In place of calculations or measurements, all entries below give a machine-learned model's estimate of what the named method would yield. Some random noise has been added.

Note that the estimated HSE06 E_bind (energy cost of separating the pair) for neutral pair from neutral constituents for Ag on Ge's site next to interstitial Ni in zinc-blende SiGe (F-43m, an ordered alloy) is about 1.4 eV.
Estimated complex binding energy (positive means attraction) for neutral defects for interstitial C next to interstitial Ta in zinc-blende GaAs (F-43m) (estimated HSE06): about 2.5 eV.
Estimated r2SCAN puts the solute segregation energy (energy with the dopant at its preferred interface site less that with it in the semiconductor) for Mg on a host lattice site at the interface that Si (110) forms with In (remark: an idealized interface) at -2.19 eV.
The estimated HSE06 Eb (neutral defects, positive means attraction) for the Ni interstitial adjacent to the Pd interstitial in zinc-blende cadmium telluride (F-43m) is 0.79 eV.
The estimated r2SCAN functional places the relaxed work of separation (cost per unit area of detaching the film, with the impurity on the more favourable face) for an overlayer of NiAl (110) on Ni$_2$Si (210) (Co2Si structure) with Ti at an areal density of 9.7 nm^-2 at the buried interface (remark: not checked against measurements) at about 3.3 J m-2.
At the estimated HSE06 level, the interstitial trapping energy (energy before capture minus energy after, neutral charge states throughout) for a single Ru interstitial added to a dopant-vacancy complex of composition S3V in diamond-cubic Ge (Fd-3m) is 2.1 eV.
The short answer is that the estimated r²SCAN+rVV10 film-substrate work of separation (including relaxation, with the impurity remaining on the surface where it is more stable) for a film of Co (0001) on In$_2$O$_3$ (11-20) (corundum structure) with 12.3 N atoms per square nanometre at the interface (remark: this method failed a lab check: a work of adhesion's change between two substrates) is 0.28 J m-2.
The film-substrate work of separation (including relaxation, with the impurity remaining on the surface where it is more stable) that estimated r2SCAN assigns to Ta (110) on MoSi$_2$ (001) (molybdenum disilicide structure) with 9.8 atoms of F per square nanometre between them (remark: not checked against measurements) is about 0.0 J m-2.
If you need the segregation energy (final minus initial energy as the dopant leaves the semiconductor interior for the best interface site) for an extra C atom between lattice sites at the junction of Fe$_3$Si and Si (111) (remark: an idealized interface), estimated r2SCAN gives -2.18 eV.
Estimated r2SCAN predicts the work of adhesion (energy per area to part the interface into relaxed surfaces, leaving the impurity where the energy is lower) for an interface holding Al at 13.5 atoms per nm² between Al (111) and B-terminated HfB$_2$ (0001) (aluminium diboride structure) (remark: not checked against measurements) to be about 1.7 J m-2.
The estimated r2SCAN number for the relaxed separation work of the Au (001)/Hf-terminated SrHfO$_3$ (101) (orthorhombic perovskite structure) junction incorporating H at an areal density of 7.5 nm^-2 (remark: not checked against measurements) is about 0.47 J m-2.
